Estimated by a model fitted to DFT

compound & system & theory & remark & (1-/0) CTL above the VBM [eV] \\
\hline
sapphire (aluminum(III) oxide) & Li substituting for Al neighboring N substituting for O & estimated HSE06 & shallow levels aren't counted & 2.38 \\